Estimates for ideal, clean interfaces

At the surrogate r2SCAN+rVV10 level, P-3m1 TiTe2(0001) on R-3m Bi2Te2S(0001) (remark: this method failed a lab check: work of separation) shows an interface separation energy of 0.24 J m-2. At the surrogate r2SCAN+rVV10 level, GaAs(111)B covered by Pt(111) (remark: this method failed a lab check: work of separation) shows an interface separation energy of 2.5 J m-2. At the surrogate r2SCAN+rVV10 level, trigonal SiO2(10-10) covered by MoN(11-20) (remark: this method failed a lab check: work of separation) shows an interface separation energy of 3.63 J m-2. At the surrogate r2SCAN+rVV10 level, monoclinic MoO2(010) covered by Cu2GeTe3(121) shows an interface separation energy of 0.49 J m-2. At the surrogate r2SCAN+rVV10 level, BaMoO4(101) covered by LiH(100) shows an interface separation energy of 0.48 J m-2. At the surrogate r2SCAN+rVV10 level, P4/mbm Nb3B2(100) on R-3 Y6WO12(01-12) (remark: this method failed a lab check: work of separation) shows an interface separation energy of 2.47 J m-2. At the surrogate r2SCAN+rVV10 level, Cmcm YSi(010) on P63/mcm Zr5Al3C(10-10) shows an interface separation energy of 2.04 J m-2. According to surrogate r2SCAN+rVV10, MoB2(01-12) covered by Gd2BiO2(101) has an interface separation energy of 2.33 J m-2. According to surrogate r2SCAN+rVV10, Pm-3m NdHg(110) on P63/mmc La(0001) has an interface separation energy of 1.86 J m-2. According to surrogate r2SCAN+rVV10, P-3m1 SrZn2As2(0001) on Cmc21 Rb2S3(100) has an interface separation energy of 0.5 J m-2. According to surrogate r2SCAN+rVV10, RbAlF4(100) covered by NdZn(110) (remark: this method failed a lab check: work of separation) has an interface separation energy of 0.66 J m-2. At the surrogate r2SCAN+rVV10 level, TlAgTe(001) covered by Cu3Al(100) (remark: this method failed a lab check: work of separation) shows an interface separation energy of 1.22 J m-2.